A fitted model's guesses for possibly hypothetical materials (not calculations)

Task: estimate the ML-DFT-r2SCAN result for Ga2In4Zn3Al9S6 [P-4m2].
Answer: hydrostatic bulk modulus 61 GPa

Q: What does ML-r2SCAN+SOC give for La2CaS4 [Cmcm]?
A: The conduction spin splitting coefficient α is 0.000 eV Å.

Q: What does ML-r2SCAN+U give for CaMgCo2F8 [P21/c]?
A: The mean phonon frequency is 273 cm-1.

Q: What does ML-DFT-r2SCAN give for Ca4Mg3Zn [P4/mmm]?
A: The cohesive energy is 2.0 eV/atom.

Task: estimate the ML-DFT-r2SCAN result for Sc6GaP2S3 [C2/m].
Answer: states at Fermi level 0.29 per eV per atom

Task: estimate the ML-DFT-r2SCAN result for MgLuSrSi2 [Cmm2].
Answer: interband ε2 (1 eV) 14

Q: What does ML-DFT-r2SCAN give for ZrIrAs [P321]?
A: The vibrational free energy (50 K) is 29 meV/atom.

Task: estimate the ML-DFT-r2SCAN result for Sc2MgO4 [Pnma] (at 300 K).
Answer: lattice thermal diffusivity 1.3 mm²/s